Values estimated by a neural network for materials that may not exist (not simulated directly)

We ran ML-r2SCAN+rVV10 with HSE06 band edges on InTe (111) [Fm3̄m] on top of Si₂N₂O (110) [Cmc2₁] (remark: this method failed a lab check) and found that its n-SBH is 4.18 eV.
When PrB₆ (111) [Pm3̄m] on top of BaPdS₂ (110) [Cmcm] is calculated with ML-r2SCAN+rVV10 with HSE06 band edges (remark: this method failed a lab check; 4f levels left out), the n-SBH is 0.08 eV.
We ran ML-r2SCAN+rVV10 with HSE06 band edges on P6/mmm SrAg5(10-10) on Pna21 MgSiN2(010) (remark: this method failed a lab check) and found that its n-SBH is 2.92 eV.
When P-3m1 PtSe2(0001) on R-3m RbLaO2(0001) is calculated with ML-r2SCAN+rVV10 with HSE06 band edges (remark: this method failed a lab check), the n-SBH is 4.14 eV.
We ran ML-r2SCAN+rVV10 with HSE06 band edges on Nb₅B₆ (010) [Cmmm] on top of YCrO₃ (110) [Pnma] (remark: this method failed a lab check) and found that its n-SBH is 1.64 eV.
We ran ML-r2SCAN+rVV10 with HSE06 band edges on Lu (0001) [P6₃/mmc] on top of Sr₂TiO₄ (001) [I4/mmm] (remark: this method failed a lab check) and found that its n-SBH is -0.06 eV.
When Sc₃InN (110) [Pm3̄m] on top of CoAl₂O₄ (110) [Fd3̄m], coincidence cell 2 is calculated with ML-r2SCAN+rVV10 with HSE06 band edges (remark: this method failed a lab check), the n-SBH is 2.24 eV.
When P6/mmm LaCu2(0001) on P63/mmc MoSe2(0001) is calculated with ML-r2SCAN+rVV10 with HSE06 band edges (remark: this method failed a lab check), the n-SBH is 0.50 eV.